At the ML-r2SCAN+rVV10 level, the Ir(111)–1L-phosphorene interface shows a rigid work of separation of 3.42 J/m^2.

At the ML-r2SCAN level, TiTaZn (space group P63/mmc, #194) shows an enthalpy of formation of -0.10 eV atom⁻¹.